{"formula": "Cu(111) deposited on KBr(110)", "xc": "ML-r²SCAN+rVV10 with HSE06 band edges", "n-SBH [eV]": 2.30}
{"formula": "Ca3SnTe5", "sg": "I-4m2", "xc": "ML-DFT-PBEsol", "shear modulus μ [GPa]": 11.9}
{"formula": "Ru", "sg": "#194", "case": "antimony dissolved at low concentration", "xc": "ML-DFT-r2SCAN", "ΔH_sol (elemental solute reference) [eV]": 1.01}
{"formula": "amorphous Si29Te58Se13", "xc": "ML-r²SCAN+rVV10", "remark": "a learned potential made the glass", "mass density [g cm⁻³]": 4.32}
{"formula": "Cd(0001) deposited on WO₃(−101)", "xc": "ML-r²SCAN+rVV10", "remark": "this method failed a lab check", "interfacial cleavage energy [J/m2]": 0.56}
{"formula": "Li6LaAs3", "sg": "Pnma", "case": "Li on La's site", "xc": "ML-r²SCAN+rVV10 with HSE06 band edges", "remark": "further charges may be stable", "ε(0/+) − Ev [eV]": 0.01}
{"formula": "amorphous Sn42La40Fe18 oxide", "xc": "ML-r²SCAN+rVV10", "remark": "a learned potential made the glass", "mass density [g cm⁻³]": 6.22}
{"formula": "Si(111) with an AuCu overlayer", "xc": "ML-r²SCAN with HSE06 band edges", "remark": "this method failed a lab check", "n-SBH [eV]": 0.70}
{"formula": "Lu(ClO₄)₃·3H₂O", "sg": "#2", "case": "(201) slab", "xc": "ML-DFT-r2SCAN", "ionization potential [eV]": 8.24}
{"formula": "hexagonal ScB₂(0001) deposited on tetragonal CuBSe₂(110)", "xc": "ML-r²SCAN+rVV10 with HSE06 band edges", "remark": "this method failed a lab check", "n-SBH [eV]": 1.27}
{"formula": "CsTiO(NO₃)₃", "sg": "#4", "xc": "ML-r²SCAN+rVV10", "shear modulus μ [GPa]": 7.6}
{"formula": "In0.4375Ga0.5625As0.5P0.5/GaAs0.75P0.25 on GaAs(001)", "xc": "ML-HSE06 + SOC", "remark": "this method failed a lab check", "conduction band offset Ec(GaAs₀.₇₅P₀.₂₅) − Ec(In₀.₄₃₇₅Ga₀.₅₆₂₅As₀.₅P₀.₅) [eV]": 0.21}
{"formula": "Zn6CdCuAg2", "sg": "P2/m", "xc": "ML-DFT-r2SCAN", "plasma frequency [eV]": 7.10}
{"formula": "junction between YInO₃ and LaInO₃, coherently strained to (001)-oriented Sr₀.₅Pb₀.₅Sn₀.₅Ti₀.₅O₃", "xc": "an ML model of a dielectric-dependent hybrid + SOC", "remark": "this method failed a lab check", "valence band offset Ev(YInO₃) − Ev(LaInO₃) [eV]": -0.01}
{"formula": "Sc₂Ir₅ZnNi₂", "sg": "#127", "xc": "ML-DFT-r2SCAN", "predicted bandgap energy [eV]": 0.00}
{"formula": "Ba3In4Al2", "sg": "C2/m", "case": "(100) surface", "xc": "ML-RPBE", "DFT (RPBE) adsorption energy for N* [eV]": -0.45}
{"formula": "amorphous Ge39S52Te9", "xc": "ML-r²SCAN+D3", "remark": "a learned potential made the glass", "formation energy [eV atom⁻¹]": -0.20}
{"formula": "Ti₃Sn₇O₂₀", "sg": "#65", "case": "P substituting for Sn", "xc": "ML-r²SCAN with HSE06 band edges", "remark": "further charges may be stable", "ε(0/+) − Ev [eV]": 3.04}
{"formula": "amorphous (MgO)₀.₈₈₃(La₂O₃)₀.₁₁₇", "xc": "ML-r²SCAN+rVV10", "remark": "a learned potential made the glass", "formation energy [eV atom⁻¹]": -3.03}
{"formula": "Zn0.375Cd0.625S/Zn0.875Cd0.125Se on GaAs(001)", "xc": "ML-HSE06 + SOC", "remark": "this method failed a lab check", "valence band offset Ev(Zn₀.₃₇₅Cd₀.₆₂₅S) − Ev(Zn₀.₈₇₅Cd₀.₁₂₅Se) [eV]": -0.66}
{"formula": "ZnGeP₂", "sg": "#122", "case": "Pt substituting for Ge, in the growth that favours it most", "xc": "ML-r²SCAN with HSE06 band edges", "remark": "further charges may be stable", "defect formation energy E^f for a mid-gap Fermi level [eV]": 2.26}
{"formula": "Ca₄Ni₁₃N₄", "sg": "#65", "xc": "ML-DFT-r2SCAN", "predicted bandgap energy [eV]": 0.00}
{"formula": "fcc Au", "case": "niobium dissolved at low concentration", "xc": "ML-DFT-r2SCAN", "ΔH_sol (elemental solute reference) [eV]": 0.14}
{"formula": "ScBiS₃", "sg": "#14", "xc": "ML-r²SCAN+rVV10", "predicted bandgap energy [eV]": 1.60}
{"formula": "Ba0.5Pb0.5SnO3/BaZrO3 on SrSnO3(001)", "xc": "an ML model of a dielectric-dependent hybrid + SOC", "remark": "this method failed a lab check", "valence band offset Ev(Ba₀.₅Pb₀.₅SnO₃) − Ev(BaZrO₃) [eV]": 0.36}
{"formula": "amorphous Ta0.5La0.5O1.71N0.19 on Ge", "xc": "ML-r²SCAN with hybrid band edges", "remark": "a learned potential made the glass; this method failed a lab check", "electron injection barrier [eV]": 2.27}
{"formula": "amorphous (ZnO)₀.₇₀₁(Ga₂O₃)₀.₂₄₇(In₂O₃)₀.₀₅₂", "xc": "ML-DFT-r2SCAN", "remark": "a learned potential made the glass", "zero-frequency dielectric constant": 12.5}
{"formula": "tetragonal NbBO₄(100)/cubic Si(100), fit 2", "xc": "ML-r²SCAN+rVV10 with HSE06 band edges", "valence band offset Ev(NbBO₄) − Ev(Si) [eV]": -3.32}
{"formula": "I41md NbAs(001) on R3m BaTiO3(11-20)", "xc": "ML-r²SCAN+rVV10 with HSE06 band edges", "remark": "this method failed a lab check", "n-SBH [eV]": 0.24}
{"formula": "1L HfS₂ on a Sb(0001) electrode", "xc": "ML-r²SCAN+rVV10 with HSE06 band edges", "remark": "this method failed a lab check", "n-SBH [eV]": 0.24}
{"formula": "junction between InAs₀.₉₃₇₅Sb₀.₀₆₂₅ and Al₀.₃₁₂₅Ga₀.₆₈₇₅Sb, coherently strained to (001)-oriented GaSb", "xc": "ML-HSE06 + SOC", "remark": "this method failed a lab check", "conduction band offset Ec(Al₀.₃₁₂₅Ga₀.₆₈₇₅Sb) − Ec(InAs₀.₉₃₇₅Sb₀.₀₆₂₅) [eV]": 1.17}
{"formula": "Co₂₄FePt₂₃", "sg": "#8", "case": "(010) slab", "xc": "an ML model of the study of adsorption in HSE06 (starting from r²SCAN's structures)", "adsorption energy E_ads of H at the HSE06 level [eV]": -0.69}